HfZn2 on GaP(001); ML-r2SCAN with HSE06 band edges (remark: this method failed a lab check); Ec − EF at the interface 1.03 eV
amorphous Sn75Ge14B11 oxide; ML-r2SCAN+rVV10 (remark: a learned potential made the glass); density 5.93 g/cm^3
junction between AlP₀.₂₅Sb₀.₇₅ and In₀.₅₆₂₅Ga₀.₄₃₇₅As, coherently strained to (001)-oriented InP; ML-HSE06+SOC (remark: this method failed a lab check); conduction-band edge of In₀.₅₆₂₅Ga₀.₄₃₇₅As above that of AlP₀.₂₅Sb₀.₇₅ -0.84 eV
HfSb₂ (hafnium antimonide) (space group Pnnm), (120)-oriented surface; ML-DFT-r2SCAN; workfunction 4.46 eV
two-layer BiS₂O₅(OH); ML-r2SCAN+rVV10 (remark: this method failed a lab check); work of separation W_sep 0.319 J/m^2
melt-quenched amorphous Ge₂₃Si₁₂Te₂₅Se₄₀; ML-DFT-HSE06 (remark: a learned potential made the glass); estimated Eg excluding tail states 1.81 eV
tetragonal ScVO₄(100) on top of trigonal Se(101̄0); ML-r2SCAN+rVV10 (remark: this method failed a lab check); W_sep 0.28 J/m^2
Cu-Al compound Cu₃Al₂ (space group R3̄m); ML-DFT-r2SCAN; rigidity modulus 55 GPa
Pm-3m CsPbF3(100) on P-43m Cu3VSe4(110); ML-r2SCAN+rVV10 (remark: this method failed a lab check); W_sep 0.64 J/m^2
BPSi₂ (space group P4̄m2); ML-DFT-r2SCAN; E_f -0.16 eV per atom
monolayer ZrS3 on Pd(111); ML-r2SCAN+rVV10 with HSE06 band edges (remark: this method failed a lab check); Ec − EF at the interface 0.43 eV
MnBiO₄ (manganese bismuth oxide) (space group C2/m); ML-DFT-r2SCAN; rigidity modulus 46.9 GPa